A fitted model's guesses for materials that may not exist (not first-principles results)

Cu2S2Se2SiZn (space group C2), Ni replacing Cu (Ni(Cu)) | an ML model of the study of a defect (r2SCAN, against HSE06's band edges) (remark: further charges may be stable) | defect's formation energy in mid-gap, under the growth that favours it 0.9 eV
ordered GaAs0.5P0.5 (space group P-4m2), P-on-Ga antisite defect (P(Ga)), at the defect's most favorable μ limit | ML-r2SCAN with HSE06 band edges (remark: further charges may be stable) | formation energy with Fermi level in mid gap 2.1 eV